Rb₇NaMnSb₂S₁₀ (P31m, #157) by ML-r²SCAN+rVV10 -> maximum spin moment within an atomic sphere 4.19 Bohr magnetons
Y₅Cu (P4/mmm, #123) by ML-DFT-r2SCAN -> maximum spin moment within an atomic sphere 0.38 Bohr magnetons
UPd₂Sn₂ (P4/nmm, #129) by ML-DFT-r2SCAN -> maximum spin moment within an atomic sphere 2.77 Bohr magnetons
MnCo2Se4 (C2/m) by ML-DFT-r2SCAN -> maximum spin moment within an atomic sphere 4.16 Bohr magnetons